Estimates, from a fitted model

# ML-estimated average atomic volume [Å³]; ML-estimated hardness [GPa]; ML-estimated enthalpy of formation from the elements [eV atom⁻¹]
Hf₀.₉₂Ti₀.₀₈Te₅: 33 1.55 -0.47
GaH₆IO₄: 12.3 1.19 -1.17
YP2Ru3: 15.0 10.1 -0.90
K₄Sr₃Se₅ [C2/c]: 33 0.68 -1.79
Ba₂YbAl₂ClO₆: 16.7 7.6 -3.39
AlH₁₀Pd₄Cl₃O: 13.0 2.05 -0.53
Sr₅P₃S₁₂Br [P6₃/m]: 25 2.03 -1.53
Nd₂Zr₃Si₄: 20 9.0 -0.92
Sn₀.₂Ge₀.₈Se: 24 1.19 -0.32
NaCdFe₂As₃O₁₂: 13.0 6.1 -1.62
B₂SH₆C₅O₂: 10.9 1.97 -0.46
OP3N2Cl13: 26 0.78 -0.61
Sr2LuZn3O6: 13.7 6.8 -2.63
EuPt₄ [Cmmm]: 18.3 3.48 -0.59
B₂Co₂Er: 11.6 8.5 -0.57
Na0.16Tl1.84Ag2SnS4: 24 0.98 -0.38